## Zn (0001) contact to 1L-MoS2
ML-r2SCAN+rVV10 with HSE06 band edges results
remark: this method failed a lab check
electron barrier: 0.37 eV